# Output of a DFT surrogate for known or invented materials

potassium lutetium arsenide K3LuAs2 (Ibam) by ML-r2SCAN+rVV10 -> modulus of rigidity (G) 9.4 GPa
Zn2CuAsPd (Cmmm) by ML-DFT-r2SCAN -> resistivity ρ at 300 K 22.6 micro-ohm cm
cadmium beryllium telluride Cd3BeTe4 (P-43m), missing tellurium atom (VTe), at the allowed chemical potentials that minimize its formation energy by ML-r2SCAN with HSE06 band edges (remark: further charges may be stable) -> defect formation energy with EF halfway between the VBM and CBM 1.63 eV
Ca2ZrPt4Ge3 (P-4m2) by ML-DFT-PBEsol -> ΔEf -0.87 eV/atom